trigonal Pd$_3$As$_2$S$_8$ [P$\bar{3}$m1, No. 164], (0001)-oriented surface
functional: ML-r²SCAN+rVV10
IP: 6.49 eV

orthorhombic ordered Al$_{0.2}$Ga$_{0.8}$Sb [Imm2, No. 44], (010)-oriented surface
functional: ML-r²SCAN
IP: 4.74 eV

MgNiAs2S6 [P21/c], (001) surface
functional: ML-r²SCAN+rVV10
IP: 6.23 eV

orthorhombic MgBeSe$_2$ [Pna2$_1$, No. 33], (100)-oriented surface
functional: ML-r²SCAN
IP: 6.43 eV

orthorhombic GeS [Cmc2$_1$, No. 36], (010)-oriented surface
functional: ML-r²SCAN+rVV10
IP: 5.03 eV

PdIn6Ga2O8 [Fm-3m], (210) surface
functional: ML-r²SCAN
IP: 5.01 eV

trigonal SiSe$_2$ [P$\bar{3}$m1, No. 164], (0001)-oriented surface
functional: ML-r²SCAN+rVV10
IP: 5.97 eV

CsSr2Si3O8(OH) [P-1], (100) surface
functional: ML-r²SCAN
IP: 6.29 eV

monoclinic Y$_2$ZrSiO$_6$ [Pm, No. 6], (001)-oriented surface
functional: ML-r²SCAN
IP: 4.50 eV

monoclinic SmNbO$_4$ [C2/c, No. 15], (010)-oriented surface
functional: ML-r²SCAN
remark: 4f levels left out
IP: 7.53 eV

CsVO3 [P31c], (10-10) surface
functional: ML-r²SCAN
IP: 5.86 eV

rhombohedral Mg$_2$CeTiN$_4$ [R$\bar{3}$m, No. 166], (01$\bar{1}$2)-oriented surface
functional: ML-PBEsol
IP: 3.72 eV

trigonal CaTaNbO$_6$ [P$\bar{3}$1c, No. 163], (10$\bar{1}$3)-oriented surface
functional: ML-r²SCAN
IP: 7.42 eV

cubic Rb$_4$Al$_4$H$_9$F$_3$ [Fm$\bar{3}$m, No. 225], (111)-oriented surface
functional: ML-r²SCAN+rVV10
IP: 3.99 eV

orthorhombic KGeOP [Pca2$_1$, No. 29], (010)-oriented surface
functional: ML-r²SCAN
IP: 3.18 eV

orthorhombic Cu$_3$PSe$_3$S [Pmn2$_1$, No. 31], (010)-oriented surface
functional: ML-r²SCAN+rVV10
IP: 4.89 eV